Machine-learning estimates (not first-principles results)

ML-r2SCAN+rVV10 run on 1L GeSe supported on Zn (10-10) finished: unrelaxed interfacial cleavage energy = 0.6 J/m2
ML-r2SCAN+rVV10 run on 1L TiS3 supported on Cu (100) finished: unrelaxed interfacial cleavage energy = 1.5 J/m2
ML-r2SCAN+rVV10 run on 1L PtSe2 supported on In (101) finished: unrelaxed interfacial cleavage energy = 0.6 J/m2
ML-r2SCAN+rVV10 run on 1L PtSe2 supported on NiAl (110) finished: unrelaxed interfacial cleavage energy = 1.1 J/m2
ML-r2SCAN+rVV10 run on 1L SnS2 supported on Pb (110) finished: unrelaxed interfacial cleavage energy = 0.5 J/m2
ML-r2SCAN+rVV10 run on 1L Sb2Te3 supported on Cu3Au (111) finished: unrelaxed interfacial cleavage energy = 1.0 J/m2
ML-r2SCAN+rVV10 run on 1L MoS2 supported on Bi (0001) finished: unrelaxed interfacial cleavage energy = 0.3 J/m2
ML-r2SCAN+rVV10 run on monolayer Sb2Te3 on NbC(100) finished: unrelaxed interfacial cleavage energy = 0.7 J/m2
ML-r2SCAN+rVV10 run on 1L MoSe2 supported on Hf (0001) finished: unrelaxed interfacial cleavage energy = 2.1 J/m2
ML-r2SCAN+rVV10 run on 1L GeSe supported on TiTe2 finished: unrelaxed interfacial cleavage energy = 0.3 J/m2
ML-r2SCAN+rVV10 run on 1L MoSe2 supported on HfN (100) finished: unrelaxed interfacial cleavage energy = 1.3 J/m2
ML-r2SCAN+rVV10 run on 1L arsenene supported on Fe (110) finished: unrelaxed interfacial cleavage energy = 1.8 J/m2
ML-r2SCAN+rVV10 run on 1L MoS2 supported on Ti (10-10) finished: unrelaxed interfacial cleavage energy = 4.3 J/m2
ML-r2SCAN+rVV10 run on 1L TiS3 supported on RuAl (110) finished: unrelaxed interfacial cleavage energy = 3.2 J/m2
ML-r2SCAN+rVV10 run on 1L Sb2Te3 supported on VN (100) finished: unrelaxed interfacial cleavage energy = 0.5 J/m2
ML-r2SCAN+rVV10 run on 1L phosphorene supported on AuAl2 (111) finished: unrelaxed interfacial cleavage energy = 1.0 J/m2
ML-r2SCAN+rVV10 run on 1L BiOBr supported on Bi (01-12) finished: unrelaxed interfacial cleavage energy = 0.3 J/m2
ML-r2SCAN+rVV10 run on 1L MoTe2 supported on NbN (100) finished: unrelaxed interfacial cleavage energy = 1.2 J/m2
ML-r2SCAN+rVV10 run on 1L PdSe2 supported on Ti (10-11) finished: unrelaxed interfacial cleavage energy = 6.4 J/m2
ML-r2SCAN+rVV10 run on 1L arsenene supported on ZrN (100) finished: unrelaxed interfacial cleavage energy = 1.3 J/m2
ML-r2SCAN+rVV10 run on monolayer WS2 on TiN(100) finished: unrelaxed interfacial cleavage energy = 0.7 J/m2
ML-r2SCAN+rVV10 run on 1L GeS supported on Sb (0001) finished: unrelaxed interfacial cleavage energy = 0.3 J/m2
ML-r2SCAN+rVV10 run on 1L MoSi2N4 supported on TiC (100) finished: unrelaxed interfacial cleavage energy = 0.4 J/m2
ML-r2SCAN+rVV10 run on monolayer GeS on Pt(111) finished: unrelaxed interfacial cleavage energy = 2.3 J/m2
ML-r2SCAN+rVV10 run on monolayer Sb2Te3 on W(111) finished: unrelaxed interfacial cleavage energy = 3.8 J/m2
ML-r2SCAN+rVV10 run on 1L PdS2 supported on HfN (100) finished: unrelaxed interfacial cleavage energy = 3.6 J/m2
ML-r2SCAN+rVV10 run on 1L PdSe2 supported on Zn (10-10) finished: unrelaxed interfacial cleavage energy = 0.5 J/m2
ML-r2SCAN+rVV10 run on monolayer h-BN on Ta(110) finished: unrelaxed interfacial cleavage energy = 0.3 J/m2
ML-r2SCAN+rVV10 run on 1L PtTe2 supported on Au (100) finished: unrelaxed interfacial cleavage energy = 1.1 J/m2
ML-r2SCAN+rVV10 run on monolayer α-In2Se3 (octahedral In down) on Mg(10-10) finished: unrelaxed interfacial cleavage energy = 2.4 J/m2
ML-r2SCAN+rVV10 run on 1L Bi2Se3 supported on TiS2 finished: unrelaxed interfacial cleavage energy = 0.2 J/m2
ML-r2SCAN+rVV10 run on monolayer TiS3 on Cu(110) finished: unrelaxed interfacial cleavage energy = 1.5 J/m2